{"compound": "C₇H₁₀O₅", "space_group": "P1", "method": "ML-DFT-HSE06", "ε_inf": 2.39}
{"compound": "La₂SrTe₄", "space_group": "I-42d", "method": "ML-DFT-r2SCAN", "ε_inf": 9.2}
{"compound": "I₆IrV", "space_group": "P-31m", "method": "ML-DFT-r2SCAN", "ion-clamped dielectric constant (r²SCAN)": 6.38}
{"compound": "C₆CrCs₂LiO₆", "space_group": "Fm-3m", "method": "ML-DFT-HSE06", "ε_inf": 2.57}
{"compound": "Nb2O2(S2O5)(SO3)2", "space_group": "P1", "method": "ML-DFT-r2SCAN", "ion-clamped dielectric constant (r²SCAN)": 3.63}
{"compound": "LiTlInCuB4S8", "space_group": "I-42m", "method": "ML-DFT-HSE06", "ε_inf": 6.04}
{"compound": "HgP₄Sn₂Zn", "space_group": "I-4", "method": "ML-DFT-r2SCAN", "ε_inf": 12.5}
{"compound": "MgNi₂O₄", "space_group": "I4₁/a", "method": "ML-DFT-HSE06", "ε_inf": 5.59}